Estimates, from a fitted model

# ML-estimated coefficient of thermal expansion [×10⁻⁶ K⁻¹]; ML-estimated characteristic Debye temperature [K]; ML-estimated formation enthalpy [eV per atom]
RbGaO2 | 14, 342, -2.14
mercuric nitride | 19, 140, 0.44
Mo2Ge2B7 | 6.3, 700, -0.22
KCr5ZnO9 | 8, 552, -2.32
CaCo7 | 12, 383, -0.03
Sb2CS | 15, 186, 0.20
TeBi3O7 | 10, 272, -1.26